Properties predicted by machine learning (not calculations).

ML-r2SCAN gives Ga4 Sr3 Y7 (C2/m, No. 12) a ρ(300 K) of 190 μΩ·cm.
ML-r²SCAN+rVV10 predicts that a (001)-oriented surface of Hf1 S3 Tl2 (P2₁/m, No. 11) has a specific surface energy of 0.23 J/m^2.
ML-r²SCAN+rVV10 gives a Bi₄Ge₃O₁₂(100)/Cu(111) junction, coincidence cell 4 (remark: this method failed a lab check) an interfacial work of separation of 1.26 J/m^2.
ML-r2SCAN predicts that Cs1 O2 Y1 (P2₁/c, No. 14) (remark: without LO-TO splitting) has a highest Γ-point phonon frequency of 600 1/cm.